Machine-learning estimates, not calculations

| compound | functional | remark | result |
|---|---|---|---|
| TaIrTe4(001)/hexagonal YSi2(10-10) | ML-predicted r2SCAN+rVV10 | - | work of interfacial separation 0.47 J/m2 |
| Fe2B(001)/BaSnF6(10-10) | ML-predicted r2SCAN+rVV10 | this method failed a lab check: work of separation | work of interfacial separation 0.85 J/m2 |
| Sc5Ge3(0001)/BaZnOS(011) | ML-predicted r2SCAN+rVV10 | this method failed a lab check: work of separation | work of interfacial separation 1.92 J/m2 |
| HfTe2(0001)/PdCoO2(01-12) | ML-predicted r2SCAN+rVV10 | - | work of interfacial separation 0.54 J/m2 |
| NiSb(10-10)/ScGe(001) | ML-predicted r2SCAN+rVV10 | - | work of interfacial separation 1.45 J/m2 |
| Ir(111)/Si2N2O(010) | ML-predicted r2SCAN+rVV10 | this method failed a lab check: work of separation | work of interfacial separation 2.4 J/m2 |
| WSe2(0001)/SnWO4(010) | ML-predicted r2SCAN+rVV10 | - | work of interfacial separation 0.23 J/m2 |
| KErS2(10-11)/ZnCl2(110) | ML-predicted r2SCAN+rVV10 | - | work of interfacial separation 0.68 J/m2 |
| PtTe2(0001)/Zr5Si3(0001) | ML-predicted r2SCAN+rVV10 | - | work of interfacial separation 2.08 J/m2 |
| Ni(001)/Ca-terminated CaSnO3(010) | ML-predicted r2SCAN+rVV10 | this method failed a lab check: a work of adhesion's change between two substrates | work of separation (WoS) 1.37 J/m2 |
| TiN(100)/CuAlTe2(001) | ML-predicted r2SCAN+rVV10 | this method failed a lab check: work of separation | work of interfacial separation 0.58 J/m2 |
| R-3m Ti5Al2C3(0001) on R-3m HgIn(10-14) | ML-predicted r2SCAN+rVV10 | - | work of interfacial separation 2.78 J/m2 |